Surrogate-model predictions

ML-r2SCAN+rVV10 gives tetragonal NbPd3 (101) with a monoclinic MoO2 (10-1) overlayer a separation work of 3.06 J/m². ML-r2SCAN+rVV10 gives trigonal Nd2O2S (0001) with a trigonal SrMg2N2 (0001) overlayer a separation work of 0.8 J/m².